Machine-learning estimates, not calculations

Compound & Symmetry & Case & Functional & Remark & Result \\
\hline
beta-gallium oxide & - & calcium–sodium complex (Ca$_\text{Ga}$–Na$_\text{Ga}$) & ML-HSE06 hybrid DFT & shallow levels aren't counted & (0/+) thermodynamic transition level above the valence band edge 0.66 eV \\
monoclinic zirconia & #14 & niobium–sulfur complex (Nb$_\text{Zr}$–S$_\text{O}$) & estimated HSE06 hybrid DFT & - & E$_b$ for (Nb$_\text{Zr}$-S$_\text{O}$)[5+] formed from Nb$_\text{Zr}$[+] + S$_\text{O}$[4+] (> 0 is attractive) -0.44 eV \\
molybdenite (molybdenum disulfide) & #194 & titanium–titanium complex (Ti$_\text{Mo}$–Ti$_\text{Mo}$) & ML-HSE06 hybrid DFT & - & E$_b$ for neutral pair from neutral constituents (> 0 is attractive) 0.12 eV \\
garnet YAG & - & diffusion of the C$_\text{O}$-V$_\text{O}$ complex, doubly negative & surrogate HSE06 hybrid DFT & - & migration barrier 3.67 eV \\
3C-silicon carbide & - & tantalum interstitial migration, net charge 0 & ML-estimated r2SCAN meta-GGA & - & migration barrier 1.74 eV \\
monoclinic hafnium oxide & - & cadmium–hydrogen complex (Cd$_\text{Hf}$–H$_\text{i}$) & ML-predicted HSE06 hybrid DFT & - & E$_b$ for (Cd$_\text{Hf}$-H$_\text{i}$)[0] formed from Cd$_\text{Hf}$[-] + H$_\text{i}$[+] (> 0 is attractive) 0.74 eV \\
β-silicon nitride & #176 & chromium–iron complex (Cr$_\text{i}$–Fe$_\text{i}$) & ML-predicted HSE06 hybrid DFT & - & E$_b$ for (Cr$_\text{i}$-Fe$_\text{i}$)[2-] formed from Cr$_\text{i}$[2-] + Fe$_\text{i}$[0] (> 0 is attractive) 1.35 eV \\
aluminum nitride & - & pair made of a rhenium dopant on an aluminum site and interstitial vanadium & ML-estimated HSE06 hybrid DFT & - & E$_b$ for (Re$_\text{Al}$-vanadium$_\text{i}$)[6+] formed from Re$_\text{Al}$[3+] + vanadium$_\text{i}$[3+] (> 0 is attractive) -3.17 eV \\